Ga₄U is described by an ML-estimated enthalpy of formation of -0.34 eV/at.. Just to confirm, the room-temperature ML-estimated formation enthalpy of Th5In3 is -0.39 eV/atom.